compound, functional, remark, n-SBH [eV]
single-layer WSe₂ on a Ga(010) electrode, ML-r2SCAN+rVV10 with HSE06 band edges, this method failed a lab check, 0.83
monolayer PbI2 on 1T-TaSe2, ML-r2SCAN+rVV10 with HSE06 band edges, this method failed a lab check, 0.73
single-layer PbI₂ on a CoSi₂(111) electrode, ML-r2SCAN+rVV10 with HSE06 band edges, this method failed a lab check, 0.74
single-layer MoSe₂ on a NiAl(110) electrode, ML-r2SCAN+rVV10 with HSE06 band edges, this method failed a lab check, 0.68
single-layer Bi₂Se₃ on a Hf(0001) electrode, ML-r2SCAN+rVV10 with HSE06 band edges, this method failed a lab check, -0.48
single-layer GaS on an AuAl₂(111) electrode, ML-r2SCAN+rVV10 with HSE06 band edges, this method failed a lab check, 0.58
single-layer SnO on a Cu₃Au(111) electrode, ML-r2SCAN+rVV10 with HSE06 band edges, this method failed a lab check, 1.48
monolayer GeS on Ru(0001), ML-r2SCAN+rVV10 with HSE06 band edges, this method failed a lab check, 0.87